Surrogate-model predictions

compound	method	interfacial work of separation [J/m²]
Al(111) [Fm-3m]/TaIr3(111) [Pm-3m] interface	estimated r²SCAN+rVV10	4.9
Ti(0001) [P6_3/mmc]/Ta(110) [Im-3m] interface	estimated r²SCAN+rVV10	4.7